{"formula": "IrF3", "sg": "No. 167", "case": "F-site S (S_{F})", "xc": "ML-HSE06", "remark": "further charges may be stable", "(0/−) defect level above the top of the valence band [eV]": 2.53}
{"formula": "AuNaF4", "sg": "No. 15", "case": "F-site S (S_{F})", "xc": "ML-r2SCAN with HSE06 band edges", "remark": "further charges may be stable", "(0/−) defect level above the top of the valence band [eV]": 3.30}
{"formula": "BiOCl", "sg": "No. 129", "case": "Bi-site vanadium", "xc": "ML-r2SCAN+rVV10 with HSE06 band edges", "remark": "further charges may be stable", "(0/−) defect level above the top of the valence band [eV]": 3.14}
{"formula": "Y4Ba3O9", "sg": "No. 166", "case": "interstitial Y (Y_{i})", "xc": "ML-DD-RSH-CAM", "remark": "further charges may be stable", "(0/−) defect level above the top of the valence band [eV]": 5.87}